Estimates, from a fitted model

Columns: ML-estimated band gap [electron volts]; ML-estimated formation enthalpy [eV/atom]; ML-estimated thermal conductivity [W/(m K)]; ML-estimated shear modulus G [gigapascals]
NdScSe3 1.24, -2.05, 1.24, 33.3
BaSmCu0.98Ag0.02S3 2.24, -1.93, 1.09, 30.7
Zn0.98Ag0.02Si1.03Cu1.91Se4 2.25, -0.53, 1.67, 28.9
Na2CaSnS4 3.01, -1.35, 1.60, 16.7
O3SrTi0.82Zr0.18 3.26, -3.49, 4.86, 102
Ag3AuSe1.8S0.2 0.88, -0.12, 0.236, 12.4
Pb0.7Zn0.3Te (Fm-3m) 0.61, -0.40, 0.79, 18.4
KSb3O8 3.49, -1.69, 6.1, 48.6
Ge0.83Cd0.17S 1.79, -0.38, 0.90, 19.7
KCdBr3 4.05, -1.48, 0.56, 9.4
LiAlHg2S4 2.41, -0.82, 0.99, 19.1
ScCuCa0.0095Sr0.0005O2 3.89, -2.66, 6.0, 48.5
K4H3ClO3 5.33, -1.60, 2.02, 9.3
Hg0.4Zn0.6Se 1.00, -0.58, 1.08, 21.9
Sr3Sc2Fe2S2O5 1.70, -2.70, 2.78, 49.9
Gd2.95Fe5Pb0.05O12 2.06, -2.53, 4.32, 70
Ba6Al2SnS11 2.91, -1.95, 0.75, 21.8
Zn4Ga5NaS12 3.28, -1.01, 2.59, 24.2
Ba5Sm3O9F 4.54, -3.36, 1.01, 41.4
Mg0.88Sn0.12O 5.56, -2.87, 5.4, 98
Rb6Zn15Cu3As14 0.95, -0.41, 1.23, 25.1
KCd3.68Mg0.32Ga5Se12 2.26, -0.81, 1.21, 16.5
Sr2Tm2HfOs2O11 0.53, -2.83, 2.01, 65
AlH9C3 6.44, -0.14, 3.83, 6.0
K2LiLaBr6 5.45, -2.11, 0.60, 8.0
Ba3As3ClO10 4.87, -2.38, 1.81, 27.4
In2NiS3.9O0.1 1.32, -0.69, 2.41, 23.9
dicobalt trioxide 1.51, -1.27, 17.2, 113
CsCd0.9Ca0.1PO4 4.66, -2.36, 1.32, 24.0
YRbTe3O8 3.51, -1.86, 1.20, 20.6
ZnHgSI 2.49, -0.52, 0.71, 12.0
Na2In2Sn0.25Ge0.75Se6 2.36, -0.79, 0.94, 9.8